Estimates for ideal, clean interfaces

## cubic GaN (110) on cubic Cu3TaS4 (110)
ML-r2SCAN+rVV10 results
work of separation: 1 J/m²

## tetragonal Sr2Nb5O9 (001) on hexagonal Zr (0001)
ML-r2SCAN+rVV10 results
work of separation: 2.5 J/m²

## monoclinic NbAs2 (20-1) on fcc Pd (100)
ML-r2SCAN+rVV10 results
work of separation: 3.4 J/m²

## C15 ZrW2 (110) on cubic HoTl (110)
ML-r2SCAN+rVV10 results
work of separation: 3.5 J/m²

## rhombohedral Bi2Te3 (0001) on monoclinic NiPS3 (001)
ML-r2SCAN+rVV10 results
work of separation: 0.3 J/m²

## C2/m Nb6C5(110) on R3m Sb2TeSe2(0001)
ML-r2SCAN+rVV10 results
remark: this method failed a lab check: work of separation
work of separation: 1.7 J/m²

## zircon-type ZrSiO4 (110) on cubic RbHgF3 (100)
ML-r2SCAN+rVV10 results
work of separation: 1.7 J/m²

## tetragonal SnO2 (110) on cubic CdSe (110)
ML-r2SCAN+rVV10 results
work of separation: 0.5 J/m²

## trigonal Ti2O (0001) on hexagonal Nb5N6 (0001)
ML-r2SCAN+rVV10 results
work of separation: 2.7 J/m²

## Im-3m Nb(110) on Cmcm Sr2Ta2O7(010)
ML-r2SCAN+rVV10 results
remark: this method failed a lab check: work of separation
work of separation: 1.5 J/m²

## monoclinic HgCdO2 (100) on orthorhombic Sc2Te3 (001)
ML-r2SCAN+rVV10 results
work of separation: 1.1 J/m²

## AlB2-type YSi2 (11-20) on orthorhombic NiGe (101)
ML-r2SCAN+rVV10 results
work of separation: 2.4 J/m²

## Fm-3m Pd(100) on Pm-3m LaCd(100)
ML-r2SCAN+rVV10 results
work of separation: 4.5 J/m²

## Pm-3m NdCd(100) on R-3m RbTbS2(10-14)
ML-r2SCAN+rVV10 results
remark: this method failed a lab check: work of separation
work of separation: 1.4 J/m²

## interface between Ca (001) and BaO-terminated BaZrO3 (001) (cubic perovskite structure)
ML-r2SCAN+rVV10 results
remark: this method failed a lab check: a work of adhesion's change between two substrates
work of separation: 0.6 J/m²

## Pmmn Cu3Ge(001) on Im-3m Nb(100)
ML-r2SCAN+rVV10 results
work of separation: 3.6 J/m²